Estimated by a model fitted to DFT

* P4/mbm Nb3Si2(110) on I4/mmm Y2BiO2(101): ML-r²SCAN+rVV10 ideal work of separation 2.1 J m-2
* P4/mbm Mo3B2(110) on P-3m1 SrMg2Bi2(0001): ML-r²SCAN+rVV10 (remark: this method failed a lab check: work of separation) ideal work of separation 1.9 J m-2
* cubic niobium monoxide (100) deposited on cubic indium phosphide (100): ML-r²SCAN+rVV10 (remark: this method failed a lab check: work of separation) ideal work of separation 3.2 J m-2
* Ce(001) on BN(0001) (layered boron nitride structure): ML-r²SCAN+rVV10 (remark: this method failed its lab check) ideal work of separation 0.3 J m-2
* Pm-3m YPd3(111) on Fm-3m Al(100): ML-r²SCAN+rVV10 ideal work of separation 3.1 J m-2
* scandium(0001) coating on wolframite-structured indium tantalate (−111): ML-r²SCAN+rVV10 (remark: this method failed a lab check: a work of adhesion's change between two substrates) ideal work of separation 3.7 J m-2
* tetragonal titanium hydride (101) deposited on cubic strontium zirconate (100): ML-r²SCAN+rVV10 (remark: this method failed a lab check: work of separation) ideal work of separation 1.2 J m-2
* P-62m TaN(11-20) on P-31m Ta2N(11-2-1): ML-r²SCAN+rVV10 ideal work of separation 3.9 J m-2